# A fitted model's guesses for real and hypothetical materials (not calculations)

We ran ML-r2SCAN shifted to the HSE06 gap on Sr₈HgSn₇O₂₄ in P1̄ and found that its Abbe number is 10.7.
We ran ML-r2SCAN with HSE06 band edges on interstitial H in HfMo2O8 in C2/c (remark: further charges may be stable) and found that its transition level below conduction band (+1/0) is 1.17 eV.
We ran ML-DFT-r2SCAN on Ga₇S₁₀ in R32 (300 K) and found that its tunnelling percent of conductivity is 4.7.
When ScBiO₂Te in P2₁/m is calculated with ML-r2SCAN+SOC, the r2SCAN gap with the coupling is 0.86 eV.
When ordered LaMg₁.₅Zn₀.₅ in Fmmm is calculated with ML-DFT-r2SCAN, the cohesive energy is 2.53 eV/atom.
When Y₆CrSe₂S₁₄ in I4/mcm is calculated with ML-DFT-r2SCAN, the estimated gap slope with log volume is 1.44 eV.
We ran ML-DFT-r2SCAN on MgHg₂S₃ in Cmc2₁ and found that its hole polaron mass is 1.36 m_e.
When La3SbO3 in C2/m (at 300 K) is calculated with ML-DFT-r2SCAN, the tunnelling percent of conductivity is 8.6.
We ran ML-DFT-r2SCAN on a neutral O vacancy in AsP3Ir4O16 in P-1 and found that its change of the net moment by a vacancy is 0.009 μB.
When MgPdIn₂ in P4/mmm is calculated with ML-DFT-r2SCAN, the interband ε2 (0.5 eV) is 49.
We ran ML-DFT-r2SCAN on ZnSn₂Br₆ in Pban and found that its r2SCAN gap without the coupling is 3.02 eV.
When La₁₀AlZn₃GaIr₃ in R3̄m is calculated with ML-DFT-r2SCAN, the Debye temperature is 176 K.
We ran ML-r2SCAN+rVV10 shifted to the HSE06 gap on InHF in Pm and found that its birefringence at 589 nm is 0.80.
We ran ML-DFT-r2SCAN on CuHfF₆ in P1̄ and found that its elastic constant (C66) is 23.3 GPa.
When Hf2PtGa in Amm2 is calculated with ML-DFT-r2SCAN, the permittivity at 633 nm (ε2) is 19.2.
We ran ML-DFT-r2SCAN on MgMnPt₆ in P4/mmm and found that its mean interband ε2 from 800 to 2500 nm is 42.7.
We ran ML-r2SCAN+rVV10 on CsSmS2 in R-3m and found that its volume is 30.1 Å³ per atom.
We ran ML-DFT-r2SCAN on Co2Ag5Ir3 in Pbca and found that its isochoric specific heat at 298 K is 0.192 J/(g K).
We ran ML-DFT-r2SCAN on Nb₂CuAg₃ in P6₃/mmc and found that its daylight through a 10 nm film is 22.1 %.
We ran ML-DFT-r2SCAN on Ca₂AuInGe₂ in P6̄m2 and found that its longitudinal sound speed is 3.99 km/s.
We ran ML-DFT-r2SCAN on MgRu2B4 in Immm and found that its interband ε2 (3 eV) is 12.9.
When ScAu₃Zn₂ in Pmmn is calculated with ML-DFT-r2SCAN, the states at Fermi level is 0.340 per eV per atom.
We ran ML-DFT-r2SCAN on La₇Ni₁₇ in Pmm2 and found that its states at the Fermi level is 0.640 per eV per atom.
We ran ML-DFT-r2SCAN on Y₁₃V₂Tc₂Ru₂ in P4̄2m and found that its unscreened plasma energy of free electrons is 1.62 eV.
We ran ML-DFT-r2SCAN on LaLuZrSiPPt in Pm and found that its lowest plasma frequency is 1.98 eV.
We ran ML-r2SCAN+U on a Va(O)× center in B₃V₂Si₃O₁₂ in Ia3̄d and found that its change of the net moment by a vacancy is 0.006 μB.
We ran ML-DFT-r2SCAN on a Va(Ti)× center in TiCu₄Al in F4̄3m (titanium chemical potential at its upper limit) and found that its change of net moment is -0.88 μB.
We ran ML-DFT-r2SCAN on the (010) surface of Nd3Tl5TcMo in Cmcm and found that its tensile surface stress averaged over directions is 1.07 N/m.
When LaScNi₂Cu in Cmmm is calculated with ML-DFT-r2SCAN, the interband ε2 (0.75 eV) is 47.4.
We ran ML-DFT-r2SCAN on LiHC₂O₂ in P1̄ and found that its electronic polarisability is 5.38 Å³ per formula unit.
We ran ML-DFT-r2SCAN on CuAg2Zn in Imm2 and found that its net magnetic moment is 0.000 μB per atom.
When Cu(001) on LaOBr(001) (matlockite structure) is calculated with ML-r2SCAN+rVV10 (remark: this method failed a lab check), the work of adhesion (at most twice the metal's surface energy) is 0.445 J/m².